Estimates, from a fitted model

# ML-estimated fundamental gap [eV]; ML-estimated volume per atom [Å³ per atom]; ML-estimated highest optical phonon frequency [cm-1]
Zn0.9In0.1S, 3.3, 20.4, 340
Pnma NaDyGe0.98Si0.02O4, 5.1, 13.97, 840
CaAlGeH, 0.75, 18.08, 1200
K2Ga2SnSiS8, 3.1, 25.7, 540
MnP0.75As0.25Se3, 2.0, 23.9, 460
Ba3EuY3Ag3Te10, 1.4, 31.9, 160
Sb2Te2.24Se0.76, 0.32, 30.7, 170
Sr2YCu2S5, 2.1, 21.3, 320
La2NiS2F4, 2.3, 15.83, 470
In0.5Ga1.5Se3, 2.3, 25.6, 290
ZnPd3O4, 0.56, 11.35, 620
ZnGa0.6In0.4AlSe4, 2.7, 24.5, 370
Sc1.95Mn0.05O3, 4.7, 11.92, 690
SRe2Bi2O11, 2.4, 14.21, 1100
PrZnNO, 2.5, 14.24, 620
RbFe3O5, 2.0, 13.65, 770
Li2Sn2Zn3Te8, 1.0, 30.6, 320
SmNbS0.24O3.76, 3.3, 13.58, 820
CuHgTeI, 1.7, 30.4, 190
P-3m1 EuZn2P1.5Sb0.5, 0.9, 22.0, 270
Rb2SnI2Br4, 1.9, 37.5, 210
K3ScS3O12, 6.1, 14.79, 1200
Er3Ga3O12Sc2, 5.0, 12.24, 740
Sr2CoAg2(TeO)2, 1.4, 19.95, 410